Estimates for ideal, clean interfaces

estimated r2SCAN+rVV10 run on F-43m HoAuSn(110) on P3221 SiO2(10-10) finished: interface separation energy = 2.67 J m-2